Estimated by a model fitted to DFT

The Au_{Si}–Cu_{i} pair in diamond cubic Si in Fd-3m was studied in ML-HSE06, where its binding energy (positive if they attract) (Au_Si(0) + Cu_i(+1) → Au_Si–Cu_i(+1)) equals 0.5 eV.

The Sc_{Hf}–Te_{O} pair in HfZrO4 in Pc (ordered alloy phase) was studied in surrogate HSE06, where its binding energy (positive if they attract) (Fermi level at the conduction band's bottom) equals 0.17 eV.